Surrogate-model predictions

Crystal & Functional & Remark & Work of separation [J/m²] \\
\hline
ThN(111)/Ca$_3$GeO(121) stack & surrogate r²SCAN+rVV10 & this method failed a lab check: work of separation & 1.15 \\
MnSb(10$\bar{1}$0)/V$_3$B$_2$(110) stack & surrogate r²SCAN+rVV10 & - & 3.27 \\
Hf$_5$Al$_3$N(10$\bar{1}$0)/SrTl(110) stack & surrogate r²SCAN+rVV10 & - & 1.96 \\
Cu$_3$Al(021)/YGe(001) stack & surrogate r²SCAN+rVV10 & - & 2.16 \\
Nb$_2$AlC(0001)/BaMg$_2$Bi$_2$(0001) stack & surrogate r²SCAN+rVV10 & this method failed a lab check: work of separation & 2.15 \\
ErMg(110)/NaAlF$_4$(010) stack & surrogate r²SCAN+rVV10 & this method failed a lab check: work of separation & 0.93 \\
AlSb(110)/RbYS$_2$(10$\bar{1}$4) stack & surrogate r²SCAN+rVV10 & - & 0.49 \\
HfB$_{12}$(111)/Ti$_5$Al$_2$C$_3$(0001) stack & surrogate r²SCAN+rVV10 & - & 8.2 \\
Fd-3m TiW(100) [bcc (100)] on Pnma Cr3C2(001) & surrogate r²SCAN+rVV10 & - & 4.59 \\
Y(0001) deposited on NaF(001) & surrogate r²SCAN+rVV10 & this method failed a lab check: a work of adhesion's change between two substrates & 0.56 \\
P-6m2 WC(11-20) on I41md NbP(103) & surrogate r²SCAN+rVV10 & - & 3.13 \\
hexagonal GaN(11$\bar{2}$0)/ThO$_2$(110) stack & surrogate r²SCAN+rVV10 & - & 1.32 \\
LaPb$_3$(110)/Cu$_2$GeSe$_3$(010) stack & surrogate r²SCAN+rVV10 & this method failed a lab check: work of separation & 1.3 \\
CoB(110)/Cr$_5$B$_3$(112) stack & surrogate r²SCAN+rVV10 & - & 5.75 \\
Ag(111) deposited on TiC(001) & surrogate r²SCAN+rVV10 & this method has passed no lab check, and failed one on pairs that react & 1.64 \\
Ru$_4$Si$_3$(010)/MgAs$_4$(100) stack & surrogate r²SCAN+rVV10 & this method failed a lab check: work of separation & 1.83 \\
Nb$_3$Ge(100)/Co$_2$Si(100) stack & surrogate r²SCAN+rVV10 & - & 5.5 \\
PtGe$_2$(010)/RhSi(100) stack & surrogate r²SCAN+rVV10 & - & 2.01 \\
Ir(111) deposited on S-terminated Ti$_2$SC(0001) & surrogate r²SCAN+rVV10 & this method has passed no lab check, and failed one on pairs that react & 1.88 \\
TaB$_2$(0001)/Bi(0001) stack & surrogate r²SCAN+rVV10 & - & 1.55 \\
VIr$_3$(100)/ScRh$_3$(100) stack & surrogate r²SCAN+rVV10 & - & 7.21 \\
Fm-3m Cs2ZrCl6(110) on P-4m2 AlInAs2(100) [zincblende (110)] & surrogate r²SCAN+rVV10 & - & 0.24 \\
TiSi(210)/tetragonal HfO$_2$(001) stack & surrogate r²SCAN+rVV10 & this method failed a lab check: work of separation & 1.8 \\
SrRuO$_3$(010)/TiTc(100) stack & surrogate r²SCAN+rVV10 & - & 5.26 \\